Surrogate-model predictions

Within surrogate r2SCAN+rVV10, MgTe(10-10) with a LaRh(001) overlayer (remark: this method failed a lab check: work of separation) is found to have a work of separation of 1.2 J m-2. Within surrogate r2SCAN+rVV10, Ta(110)/Sc-terminated ScB2(11−21) (remark: this method has passed no lab check, and failed one on pairs that react) is found to have a work of separation of 2.7 J m-2. Within surrogate r2SCAN+rVV10, HfN(100) with a Ni3Se2(10-11) overlayer is found to have a work of separation of 1.91 J m-2. TiRe(110) with a Ta5Si3(211) overlayer was studied in surrogate r2SCAN+rVV10, where its work of separation equals 4.89 J m-2.